These calculated values have been blurred a little, so none is exact.

For an In₀.₆₂₅Al₀.₃₇₅As/In₀.₈₁₂₅Al₀.₁₈₇₅As₀.₉₃₇₅Sb₀.₀₆₂₅ heterostructure, strained to In₀.₀₆₂₅Ga₀.₉₃₇₅Sb (001), we find the approximate HSE06 with spin–orbit coupling hole barrier from the first layer into the second to be about -0.09 eV.
For KNbO3/Ba0.5Sr0.5Hf0.75Ti0.25O3 on Ba0.5Sr0.5Hf0.75Ti0.25O3(001), the hole barrier from the first layer into the second at the approximate dielectric-dependent hybrid with spin–orbit coupling level of theory is 0.1 eV.
Applied to Al0.4375Ga0.5625N/In0.0625Ga0.9375N on GaN(0001) (remark: this method failed a lab check: barrier for holes), approximate HSE06 with spin–orbit coupling gives the hole barrier from the first layer into the second as -0.4 eV.
When an In₀.₁₈₇₅Ga₀.₈₁₂₅P/In₀.₃₇₅Ga₀.₆₂₅P heterostructure, strained to GaAs (110) is treated with approximate HSE06 with spin–orbit coupling, the hole barrier from the first layer into the second is 0.1 eV.
With the approximate HSE06 with spin–orbit coupling functional, the hole barrier from the first layer into the second for an InP/In₀.₁₂₅Al₀.₈₇₅As heterostructure, strained to InP (001) works out to -0.18 eV.
System: an AlAs₀.₀₆₂₅P₀.₉₃₇₅/In₀.₃₁₂₅Al₀.₆₈₇₅P heterostructure, strained to AlP (001); functional: approximate HSE06 with spin–orbit coupling; hole barrier from the first layer into the second: about -0.37 eV.
Checked the approximate HSE06 with spin–orbit coupling hole barrier from the first layer into the second for an Al₀.₉₃₇₅Ga₀.₀₆₂₅N/Al₀.₇₅Ga₀.₂₅N heterostructure, strained to GaN (0001) (remark: this method failed a lab check: barrier for holes) and got about -0.17 eV.
For a BaTiO₃/LaScO₃ heterostructure, strained to BaTiO₃ (001), the hole barrier from the first layer into the second expected from approximate dielectric-dependent hybrid with spin–orbit coupling is -0.01 eV.
In the case of a Cd₀.₂₅Mg₀.₇₅S₀.₁₈₇₅Te₀.₈₁₂₅/MgS₀.₁₈₇₅Te₀.₈₁₂₅ heterostructure, strained to CdTe (001), the hole barrier from the first layer into the second from approximate HSE06 with spin–orbit coupling is 0.00 eV.
For GaAs0.375Sb0.625/InAs0.4375Sb0.5625 on GaSb(001) (remark: a layer has next to no gap), we find the approximate HSE06 with spin–orbit coupling hole barrier from the first layer into the second to be -0.18 eV.
The approximate HSE06 with spin–orbit coupling functional places the hole barrier from the first layer into the second for an In₀.₁₂₅Ga₀.₈₇₅As₀.₇₅P₀.₂₅/GaAs heterostructure, strained to GaAs (001) at -0.10 eV.
With approximate HSE06 with spin–orbit coupling, the hole barrier from the first layer into the second for a GaAs/AlAs₀.₁₂₅P₀.₈₇₅ heterostructure, strained to GaAs (001) is 0.8 eV.
